Rough figures, taken from calculations and perturbed at random

Formula  System  Functional  Remark  E(1-/3-) - E_VBM [eV]
α-Al2O3  Ge_Al–Ga_Al center  approximate DFT-HSE06  some electrons of Ga_Al–Ge_Al(-3) may be the host's own  8.02